A fitted model's guesses for real and hypothetical materials (not simulated directly):

Zr4Ru3 [I-43d]
functional: ML-DFT-r2SCAN
total density of states (TDOS) at E_F: 0.438 per eV per atom

orthorhombic Nb2Co3Ta [Imma, orthorhombic]
functional: ML-DFT-r2SCAN
total density of states (TDOS) at E_F: 0.72 per eV per atom

orthorhombic MnAlB [Cmcm, orthorhombic]
functional: ML-DFT-r2SCAN
total density of states (TDOS) at E_F: 0.305 per eV per atom

monoclinic Mn3Au4Ga7 [C2/m, monoclinic]
functional: ML-DFT-r2SCAN
total density of states (TDOS) at E_F: 0.320 per eV per atom

trigonal ZnHfN [P3, trigonal]
functional: ML-DFT-r2SCAN
total density of states (TDOS) at E_F: 0.198 per eV per atom

Zr4RuTe2Sn [R-3m]
functional: ML-DFT-r2SCAN
total density of states (TDOS) at E_F: 0.68 per eV per atom

tetragonal NbV2Ga2 [P4/mbm, tetragonal]
functional: ML-DFT-r2SCAN
total density of states (TDOS) at E_F: 0.435 per eV per atom

V5Ge3 [P63/mcm]
functional: ML-DFT-r2SCAN
total density of states (TDOS) at E_F: 0.591 per eV per atom

Sn3B2Pb3C2 [P2/m]
functional: ML-DFT-r2SCAN
total density of states (TDOS) at E_F: 0.241 per eV per atom

trigonal HfTaN [P3m1, trigonal]
functional: ML-DFT-r2SCAN
total density of states (TDOS) at E_F: 0.207 per eV per atom

orthorhombic Cu2AuInBi2 [Cmcm, orthorhombic]
functional: ML-r2SCAN+rVV10
total density of states (TDOS) at E_F: 0.339 per eV per atom

tetragonal CePa3C4 [P4/mmm, tetragonal]
functional: ML-r2SCAN+rVV10
total density of states (TDOS) at E_F: 0.81 per eV per atom

monoclinic Sc4BV [C2/c, monoclinic]
functional: ML-DFT-r2SCAN
total density of states (TDOS) at E_F: 0.71 per eV per atom

cubic Ti2Zn10IrRh11 [Fm-3m, cubic]
functional: ML-DFT-r2SCAN
total density of states (TDOS) at E_F: 0.410 per eV per atom

hexagonal Ba5Zn4Ga5Sn [P-6m2, hexagonal]
functional: ML-DFT-r2SCAN
total density of states (TDOS) at E_F: 0.418 per eV per atom

orthorhombic Ba2In3Sn [Pmm2, orthorhombic]
functional: ML-DFT-r2SCAN
total density of states (TDOS) at E_F: 0.409 per eV per atom